| Crystal | Symmetry | Method | Hole mass [m₀] |
|---|---|---|---|
| K$_4$Na$_6$Se$_{12}$Th$_3$Tl$_2$ | C2/m | ML-r²SCAN | 1.82 |